Machine-learning estimates, not calculations

Pm-3n V3Ge(111) on P63/mmc tungsten disulfide (0001) by ML-estimated r²SCAN+rVV10 (remark: this method failed a lab check: work of separation) -> work of separation (WoS) 1.34 J m-2
P4/mmm CuAu(001) on P6/mmm aluminum diboride (10-11) by ML-estimated r²SCAN+rVV10 -> work of separation (WoS) 3.17 J m-2